All values below are estimates from a machine-learned model of what the named method would give, not calculations or measurements. Some random noise has been added.

Next is the phosphorus-cobalt pair (PGe–CoGe) in zinc-blende Si0.5Ge0.5 (ordered arrangement of the alloy atoms), where ML-hybrid DFT (HSE06) puts the binding energy of the complex for neutral defects (energy cost of separating the pair) at about 1.5 eV.
ML-hybrid DFT (HSE06) predicts the sequential binding energy (energy with which the preformed neutral cluster holds one further neutral interstitial) for the vacancy-centred AsV cluster in diamond-cubic Ge (Fd-3m) after capturing one Na atom in an interstitial position to be about 1.3 eV.
Based on ML-hybrid DFT (HSE06), the binding energy (positive if they attract) (between neutral defects) for the complex formed by substitutional boron and substitutional calcium in Si is estimated at about 0.92 eV.
For the dopant-decorated vacancy As3V in silicon with the Cr_i defect attached, the interstitial detachment energy (cost of moving the added interstitial far from the cluster, all species neutral) expected from ML-hybrid DFT (HSE06) is 2.0 eV.
[ML-hybrid DFT (HSE06)] The binding energy of the complex for neutral defects (positive means attraction) for the N_Si-Bi_Si associate in zinc-blende Si0.5Ge0.5 (F-43m, chemically ordered alloy) is 0.9 eV.
This section concerns substitutional platinum complexed with substitutional gallium (Pt_Si–Ga_Si) in Si-I, whose E_bind (positive means attraction) for neutral pair from neutral constituents in ML-hybrid DFT (HSE06) is 0.5 eV.
Within ML-hybrid DFT (HSE06), the interstitial trapping energy for the Ta_i defect added to a vacancy decorated with two P on adjacent substitutional sites in elemental silicon-I (remark: all defects neutral) comes to 2.51 eV.
If you need the complex binding energy (positive = bound) for neutral pair from neutral constituents for a complex of Nb at an interstitial site and Zn at an interstitial site in diamond cubic elemental silicon (Fd-3m), ML-hybrid DFT (HSE06) gives about 1.06 eV.
Q: What is the ML-hybrid DFT (HSE06) complex binding energy for neutral defects (positive means attraction) for As on Ge's site next to Be on Ge's site in zinc-blende SiGe (F-43m, an ordered alloy)? A: about 1.6 eV.
The ML-hybrid DFT (HSE06) data give the overall binding energy for a vacant site bordered by one Te and three Se in substitutional positions in Si-I (remark: all defects neutral) as about 10.83 eV.
As for interstitial Ag next to interstitial O in zinc-blende SiGe (F-43m, an ordered alloy), the binding energy (positive if they attract) (between neutral defects) with ML-hybrid DFT (HSE06) comes out at 0.7 eV.
For the Nb–Sn complex (Nb_Si–Sn_Ge) in zinc-blende Si₀.₅Ge₀.₅ (F4̄3m, ordered alloy structure), the complex binding energy (neutral defects, positive = bound) at the ML-hybrid DFT (HSE06) level of theory is 0.5 eV.
